Values estimated by a neural network for possibly hypothetical materials (not calculations)

With ML-r2SCAN+rVV10, we obtain for P63/mmc C(0001) on Pnma LaFeO3(100) (remark: this method failed a lab check) a work of separation of 0.35 J/m².
With ML-r2SCAN+U+rVV10, we obtain for C2H14Ni2N2O10Cr2 [P1, triclinic] a mean electron effective mass of 16.9 m_e.
Calculations on interstitial H in MgZrN2 [R-3m] with ML-DD-RSH-CAM (remark: further charges may be stable) yield a transition level above valence band (+1/0) of 2.17 eV.
Calculations on Ag13F10RbS4 [P1, triclinic] with ML-HSE06 yield an electronic permittivity of 5.03.
With ML-r²SCAN, we obtain for amorphous arsenic-selenium (41 at.% As and 59 at.% Se) (remark: a learned potential made the glass) a static dielectric constant of 11.2.
Calculations on Br2C3Ca3 [Cmcm, orthorhombic] with ML-r²SCAN yield a mean electron effective mass of 0.66 m_e.
Calculations on amorphous Si-Ca-P-Ti-O (cation ratio Si:Ca:P:Ti = 71:21:5:3) with ML-r2SCAN+rVV10 (remark: a learned potential made the glass) yield a density of 2.52 g/cm³.
With ML-r²SCAN, we obtain for Hf8PbSe [C2/m, monoclinic] a predicted band gap of 0.00 eV.
Calculations on BaIn9Rh4Sr2Y5 [P-42m, tetragonal] with ML-r²SCAN yield a bulk modulus of 58 GPa.
With an ML model of a dielectric-dependent hybrid + spin-orbit coupling, we obtain for the AgNbO3–LaScO3 heterointerface, strained to SrHf0.75Ti0.25O3 (001) (remark: this method failed a lab check) an electron barrier from the first layer into the second of 3.13 eV.
Calculations on the nickel tantalum oxide Ni4Ta2O9 [P-3c1, trigonal] with ML-HSE06 yield an electronic permittivity of 4.56.
With ML-r2SCAN with hybrid band edges, we obtain for GaN with an amorphous Y0.7Ba0.3O1.16N0.13 overlayer (remark: a learned potential made the glass; this method failed a lab check) an electron barrier of 1.05 eV.
Calculations on Se13H9N3O [Cc] with ML-HSE06 yield a predicted band gap of 2.28 eV.
Calculations on YSb [P4/mmm] with ML-r2SCAN+rVV10 yield a predicted band gap of 0.00 eV.
With ML-HSE06, we obtain for a Se interstitial (Se_i) in stannic selenide [P2_1/c, monoclinic] (remark: further charges may be stable) a transition level above valence band (+1/0) of 0.40 eV.
With ML-HSE06, we obtain for the sodium silver zinc chloride NaAgZn2Cl6 [C2/c, monoclinic] a predicted band gap of 4.26 eV.